Estimated by a model fitted to DFT

Calculations on P occupying one Se site adjacent to a single C interstitial in 2H-WSe2 (P63/mmc) with ML-estimated HSE06 (remark: shallow levels aren't counted) yield a E(+1/0) − E_VBM of 1.35 eV.
Calculations on Na substituting for Hf next to a Ta atom occupying a Hf site in Hf0.5Zr0.5O2 in hafnia's polar orthorhombic form, with Hf and Zr in alternate (001) planes with ML-estimated HSE06 (remark: shallow levels aren't counted) yield a +2/+1 level relative to the VBM of 0.57 eV.
Calculations on the Ga_i defect with one Be atom in place of a host Ga atom as its nearest neighbour in α-GaN with ML-HSE06 (remark: shallow levels aren't counted) yield a location of ε(+2/0) above the valence band edge of 2.94 eV.
Calculations on F on Si's site next to Si on C's site in 4H-SiC (P63mc) with ML-predicted HSE06 (remark: shallow levels aren't counted) yield a transition level for +1/0 relative to the VBM of 1.88 eV.
Calculations on Li at a Hf site paired with a vacancy on the Hf site in monoclinic HfO2 (P21/c) with estimated HSE06 (remark: shallow levels aren't counted) yield a -3/-4 ionization level above the VBM of 2.55 eV.
Calculations on Y on the B sublattice and O on the N sublattice on neighbouring sites in h-BN with estimated HSE06 (remark: shallow levels aren't counted) yield a transition level above valence band (+1/0) of 3.75 eV.
Calculations on a nearest-neighbor pair of an extra, interstitial sodium atom and copper substituting for cerium in fluorite CeO2 with ML-HSE06 (remark: shallow levels aren't counted) yield a E(0/-1) − E_VBM of 1.36 eV.
Calculations on Y occupying one Si site directly beside P substituting for Si in silicon with surrogate HSE06 (remark: shallow levels aren't counted) yield a transition level above valence band (+2/+1) of 0.01 eV.
Calculations on the 1NN complex of substitutional As on the N site with a single As atom replacing N in wurtzite AlN (P63mc) with ML-estimated HSE06 (remark: shallow levels aren't counted) yield a ε(+3/+2) − E_V of 0.29 eV.
Calculations on interstitial Ni and one K atom in an interstitial position on neighbouring sites in monoclinic ZrO2 with estimated HSE06 (remark: shallow levels aren't counted) yield a +1/0 level, VBM-referenced of 4.77 eV.
Calculations on Ni at an interstitial site and Mg substituting for Si side by side in SiGe, ordered as zinc blende (the real alloy is random) with ML-HSE06 (remark: shallow levels aren't counted) yield an energy of the 0/-1 transition above the valence band top of 0.3 eV.
With estimated HSE06, we obtain for Cl at an interstitial site in the first coordination shell of Ba at a site normally held by Cu in cuprite Cu2O (remark: shallow levels aren't counted) a +1/0 level relative to the VBM of 0.36 eV.
With surrogate HSE06, we obtain for interstitial vanadium paired with a Sr-on-O antisite in antiferrodistortive TiSrO<sub>3</sub> (remark: shallow levels aren't counted) a transition level above valence band (+6/+5) of 2.03 eV.
Calculations on Ti on Si's site next to Ti on Si's site in β-Si3N4 with surrogate HSE06 (remark: shallow levels aren't counted) yield a transition level above valence band (-1/-2) of 4.19 eV.
Calculations on the S_O substitutional defect paired with a vacant Ge site at nearest-neighbour distance in quartz-type GeO2 with ML-HSE06 (remark: shallow levels aren't counted) yield a +2/+1 thermodynamic level (from VBM) of 2.68 eV.
With ML-predicted HSE06, we obtain for the V_O defect next to Sn occupying one Al site in α-Al2O3 (remark: shallow levels aren't counted) an energy of the -1/-2 transition above the valence band top of 7.33 eV.
With ML-HSE06, we obtain for a nearest-neighbor pair of a Na atom at an interstitial site and a Nb atom occupying a Si site in α-quartz SiO2 (remark: shallow levels aren't counted) a +2/+1 level relative to the VBM of 3.43 eV.
Calculations on a complex of interstitial H and Sn on the Zn sublattice at nearest-neighbour separation in zinc-blende ZnS (F-43m) with estimated HSE06 (remark: shallow levels aren't counted) yield a thermodynamic charge transition level (+3/+1) from the valence band of 0.81 eV.
With ML-predicted HSE06, we obtain for the C_O-Re_Zn complex in wurtzite ZnO (remark: shallow levels aren't counted) a transition level above valence band (+2/+1) of 1.87 eV.
Calculations on a nearest-neighbor pair of Mg substituting for W and an Al_W substitution in tungstenite (WS2) (P63/mmc) with ML-predicted HSE06 (remark: shallow levels aren't counted) yield a transition level above valence band (-1/-2) of 0.61 eV.
Calculations on a complex of P substituting for O and Se replacing an O atom in tetragonal rutile SnO2 with estimated HSE06 (remark: shallow levels aren't counted) yield a ε(+1/0) − E_V of 2.29 eV.
Calculations on a Mn_Ga substitution paired with a Na atom occupying a Ga site in β-Ga2O3 with ML-HSE06 (remark: shallow levels aren't counted) yield a transition level above valence band (0/-1) of 1.44 eV.
With ML-predicted HSE06, we obtain for Zn in place of one Al atom beside Ti replacing an Al atom in rhombohedral LaAlO3 (remark: shallow levels aren't counted) a transition level above valence band (0/-1) of 4.22 eV.
Calculations on the first-neighbour pair formed by Ga occupying one Si site and the Si vacancy in zircon-type HfSiO4 with surrogate HSE06 (remark: shallow levels aren't counted) yield a ε(0/-1) above the valence band maximum of 1.31 eV.
With surrogate HSE06, we obtain for the Ca_In-P_In pair in crystalline InGaZnO4, with Ga and Zn ordered in rows (remark: shallow levels aren't counted) a +2/+1 ionization level above the VBM of 0.08 eV.
Calculations on a complex of substitutional Ca on the Y site and the La-on-Y substitution at nearest-neighbour separation in cubic Y2O3 (Ia-3) with ML-predicted HSE06 (remark: shallow levels aren't counted) yield a transition level for 0/-1 relative to the VBM of 0.73 eV.